Estimates, from a fitted model

Each compound, then its ML-estimated melting point [K]
SnHF 389
Mg2SrAs2 1755
Lu2SrO4 2478
MoBa3O6 1904
LiB 1429
monoclinic MoSe5 (C2/m) 727
ZnCs3I5 779
Hf0.186Zr0.744Se2 1591
SbF5 374
SrKF3 1372
TiAg2 1330
cubic H2GeCl6 (Fm-3m) 248
HoLiTe2 1604
HfNaSeN 1787
GeO 1023
Tm26In9Mn8 1391